Output of a DFT surrogate for materials that may not exist:

Task: estimate the ML-r²SCAN, against HSE06's band edges result for Ti_Al in aluminum niobate (AlNbO4) in C2/m.
Answer: min(ET − EV, EC − ET) for the deepest defect level 1.16 eV

Task: estimate the ML-r²SCAN, against HSE06's band edges result for B vacancy in Ba3InB7P10 in F-43m.
Answer: min(ET − EV, EC − ET) for the deepest defect level 0.61 eV

Task: estimate the ML-r²SCAN, against HSE06's band edges result for interstitial H in Mg3HgS4 in P-43m.
Answer: min(ET − EV, EC − ET) for the deepest defect level 0.54 eV

Q: What does ML-r²SCAN+rVV10, against HSE06's band edges give for Ca_i in K3DyAs2S8 in C2/c (remark: 4f levels left out)?
A: The min(ET − EV, EC − ET) for the deepest defect level is 1.26 eV.

Task: estimate the ML-r²SCAN+rVV10, against HSE06's band edges result for Bi_Te in mercury zinc telluride (HgZn3Te4) in Pmn2_1.
Answer: min(ET − EV, EC − ET) for the deepest defect level 0.468 eV

Q: What does ML-r²SCAN+rVV10, against HSE06's band edges give for Sb_C in carbon (C) in R-3m?
A: The min(ET − EV, EC − ET) for the deepest defect level is 0.312 eV.

Q: What does ML-r²SCAN+rVV10, against HSE06's band edges give for interstitial Na in BaAu2GeSe4 in I222?
A: The min(ET − EV, EC − ET) for the deepest defect level is 0.229 eV.

Q: What does ML-r²SCAN+rVV10, against HSE06's band edges give for Cu on Mg's site in MgCd3S4 in P-43m?
A: The min(ET − EV, EC − ET) for the deepest defect level is 1.29 eV.

Task: estimate the ML-r²SCAN, against HSE06's band edges result for Mg_Sc in silver scandium chloride (AgScCl4) in Cmmm.
Answer: min(ET − EV, EC − ET) for the deepest defect level 0.72 eV

Q: What does ML-r²SCAN, against HSE06's band edges give for interstitial F in Al5C3N in P63/mmc?
A: The min(ET − EV, EC − ET) for the deepest defect level is 0.69 eV.

Q: What does ML-r²SCAN, against HSE06's band edges give for Bi on Se's site in NaLaSe2 in C2/m?
A: The min(ET − EV, EC − ET) for the deepest defect level is 1.32 eV.

Q: What does ML-r²SCAN, against HSE06's band edges give for Sb_Se in actinium aluminum selenide (Ac3AlSe6) in Cmc2_1?
A: The min(ET − EV, EC − ET) for the deepest defect level is 1.13 eV.

Task: estimate the ML-r²SCAN, against HSE06's band edges result for Sb on Te's site in TeSO4 in Cc.
Answer: min(ET − EV, EC − ET) for the deepest defect level 1.13 eV

Q: What does ML-r²SCAN+rVV10, against HSE06's band edges give for Be_Zn in Zn3As2Se6 in I-43m?
A: The min(ET − EV, EC − ET) for the deepest defect level is 0.463 eV.

Task: estimate the ML-r²SCAN, against HSE06's band edges result for Si_i in scandium tungstate (Sc2W3O12) in Pbcn.
Answer: min(ET − EV, EC − ET) for the deepest defect level 2.14 eV

Task: estimate the ML-r²SCAN, against HSE06's band edges result for Sn on Hf's site in Ba7SrHf8O24 in I4mm.
Answer: min(ET − EV, EC − ET) for the deepest defect level 0.74 eV

Q: What does ML-r²SCAN+rVV10, against HSE06's band edges give for Au_Ag in Ag2HgGeTe3S in Cm?
A: The min(ET − EV, EC − ET) for the deepest defect level is 0.167 eV.

Task: estimate the ML-r²SCAN, against HSE06's band edges result for Ta_Gd in gadolinium aluminum oxide (Gd2Al4O9) in Pbam.
Answer: min(ET − EV, EC − ET) for the deepest defect level 2.04 eV

Task: estimate the ML-r²SCAN, against HSE06's band edges result for Sn on O's site in Ag2Ga2O3S in C2.
Answer: min(ET − EV, EC − ET) for the deepest defect level 0.66 eV

Q: What does ML-r²SCAN, against HSE06's band edges give for interstitial H in HfS2 in P42/mnm?
A: The min(ET − EV, EC − ET) for the deepest defect level is 0.227 eV.

Task: estimate the ML-r²SCAN, against HSE06's band edges result for interstitial H in Sr3Al2Sn3O12 in Ia-3d.
Answer: min(ET − EV, EC − ET) for the deepest defect level 0.61 eV

Q: What does ML-r²SCAN, against HSE06's band edges give for H_i in calcium tin oxide (Ca3SnO) in Pm-3m?
A: The min(ET − EV, EC − ET) for the deepest defect level is 0.117 eV.

Q: What does ML-r²SCAN, against HSE06's band edges give for Co_Si in KSi2P3 in C2/c?
A: The min(ET − EV, EC − ET) for the deepest defect level is 0.73 eV.

Q: What does ML-r²SCAN, against HSE06's band edges give for interstitial F in Hf7SiO16 in P1?
A: The min(ET − EV, EC − ET) for the deepest defect level is 1.45 eV.

Task: estimate the ML-r²SCAN+rVV10, against HSE06's band edges result for Ag_i in Ag2BeSiSe3S in Cm.
Answer: min(ET − EV, EC − ET) for the deepest defect level 0.354 eV

Q: What does ML-r²SCAN, against HSE06's band edges give for Cu_i in MgAl2GeN4 in I-42m?
A: The min(ET − EV, EC − ET) for the deepest defect level is 0.83 eV.

Q: What does ML-r²SCAN, against HSE06's band edges give for P_S in K3Y3AgMgGaSe3S6 in P1?
A: The min(ET − EV, EC − ET) for the deepest defect level is 0.80 eV.

Q: What does ML-r²SCAN, against HSE06's band edges give for Na_Ga in Ag2Ga2Te3S in C2?
A: The min(ET − EV, EC − ET) for the deepest defect level is 0.465 eV.

Task: estimate the ML-r²SCAN, against HSE06's band edges result for Sn on P's site in CdP2 in P43212.
Answer: min(ET − EV, EC − ET) for the deepest defect level 0.90 eV

Task: estimate the ML-r²SCAN, against HSE06's band edges result for Hf vacancy in Sr4Zr3HfO12 in I4mm.
Answer: min(ET − EV, EC − ET) for the deepest defect level 1.50 eV

Q: What does ML-r²SCAN, against HSE06's band edges give for interstitial Pt in MgMoO4 in C2/m?
A: The min(ET − EV, EC − ET) for the deepest defect level is 2.20 eV.

Q: What does ML-r²SCAN, against HSE06's band edges give for interstitial Zn in BeB7 in Imma?
A: The min(ET − EV, EC − ET) for the deepest defect level is 0.68 eV.